Estimated by a model fitted to DFT

Formula & Space group & Case & Functional & Remark & Result \\
\hline
o-HfO2 & Pca21 & nearest-neighbour configuration of S occupying one O site and a single Mg atom replacing Hf & estimated HSE06 & shallow levels aren't counted & transition level above valence band (0/-2) 2.6 eV \\
β-Si3N4 & - & 1NN complex of Ge on the Si sublattice with P substituting for Si & ML-estimated HSE06 & shallow levels aren't counted & -1/-3 thermodynamic level (from VBM) 4.99 eV \\
silicon & - & Pt_Si-N_i complex & ML-HSE06 & shallow levels aren't counted & transition level above valence band (0/-1) 0.69 eV \\
4H-SiC & P6$_{3}$mc, no. 186 & complex of a Ti dopant on a Si site and a vanadium dopant on a C site & estimated HSE06 & shallow levels aren't counted & charge-state transition level (+/0) referenced to the VBM 1.84 eV \\
zinc-blende InP & - & N_P substitution next to a missing In atom & estimated HSE06 & shallow levels aren't counted & E(-2/-3) − E_VBM 0.99 eV \\
β-Ga2O3 & - & Mg on Ga's site next to interstitial C & surrogate HSE06 & shallow levels aren't counted & (0/-1) level measured from the valence band maximum 3.75 eV \\
wurtzite GaN & - & interstitial F next to interstitial N & ML-estimated HSE06 & shallow levels aren't counted & transition level above valence band (+2/+1) 0.94 eV \\
zinc-blende ZnS & F-43m & indium replacing a zinc atom next to a zinc atom occupying a sulfur site & estimated HSE06 & shallow levels aren't counted & +1/0 ionization level above the VBM 2.21 eV \\
HfZrO4 & Pc & Hf_i interstitial beside a silver atom occupying a hafnium site, an ordered alloy & ML-HSE06 & shallow levels aren't counted & +1/-1 thermodynamic level (from VBM) 4.4 eV \\
cubic Y2O3 & Ia-3 & Hf replacing an Y atom paired with interstitial Li & ML-estimated HSE06 & shallow levels aren't counted & transition level for 0/-1 relative to the VBM 5.56 eV \\
zinc-blende GaAs & - & interstitial Cr next to interstitial Li & ML-HSE06 & shallow levels aren't counted & transition level for +2/+1 relative to the VBM 0.61 eV \\
2H-WSe2 & - & Nb-on-W substitution immediately neighbouring Sb at a site normally held by W & ML-HSE06 & shallow levels aren't counted & -1/-2 charge-state transition energy above the VBM 0.33 eV \\